Approximate values: calculated results with some random noise added.

Note that the approximate HSE06 binding energy (positive if they attract) (Fermi level at the valence band's top) for Cu on Ga's site next to Si on As's site in zinc-blende GaAs (F-43m) (remark: Cu_Ga–Si_As can rearrange into a lower defect) is 0.40 eV.
Property: segregation energy at the deepest site; system: Ag with Al in solid solution (450 K); approximate r2SCAN value: about -0.33 eV.
For the P-on-Si defect in atomic layer 4 (site 2, next to 4 Si atoms) of the Si/amorphous Co0.50Si0.50 junction, sample 1, the shift of the electron barrier at the approximate r2SCAN (Ansatz, unrelaxed) level of theory is -0.62 eV.
Note that the approximate HSE06 transition level above valence band (0/-2) for the H–Mg complex (H_i–Mg_Al) in AlN is about 4.14 eV.
The binding energy (positive if they attract) (Sc_Hf(0) + W_Hf(+2) → Sc_Hf–W_Hf(+2)) for the W–Sc complex (W_Hf–Sc_Hf) in monoclinic ZrHfO4 (Pc, modeled as an ordered alloy), according to approximate HSE06, is 0.30 eV.
The metastable transition level above valence band (+1/0) that approximate HSE06 assigns to the Ga–Al complex (Ga_Mg–Al_Mg) in MgO is 5.2 eV.
If approximate HSE06 is used for Bi in place of Ge or Si at the interface of Si0.5Ge0.5 on Si(110) (1.19×10¹⁴ per cm²) (remark: the alloy is an ordered stand-in), the resulting partition energy (inside Si0.5Ge0.5 less inside Si) is about 0.09 eV.
The short answer is that the approximate r2SCAN migration barrier (at least along [0 0 1]) for vacancy-assisted diffusion of substitutional Sn on Ta sites in hexagonal TaN (P-6m2, WC-type) is about 4.19 eV.
Our approximate r2SCAN+rVV10 estimate of the unrelaxed work of separation for In(001)/single-layer WSSe (S side down) is 0.4 J/m².
When a tetragonal GeO2(100)/cubic CaSe(100) heterostructure is treated with approximate r2SCAN+rVV10 with HSE06 band edges, the valence offset (film less substrate) is -3.65 eV.
For manganese substituted for gallium or indium at the interface between In0.5Ga0.5As and the InP(001) substrate (sheet concentration of 1.43×10¹⁴ atoms/cm²), approximate r2SCAN gives the energy relative to the main interface site (in place of In, in the seventh atomic layer of InP) as about 0.08 eV.
With approximate r2SCAN, the binding energy (positive if they attract) (v_In(-2) + v_O(+2) → v_In–v_O(0)) for an oxygen–indium divacancy (V_O–V_In) in monoclinic ZnGaInO4 (P2/m, modeled as an ordered alloy) is 2.60 eV.
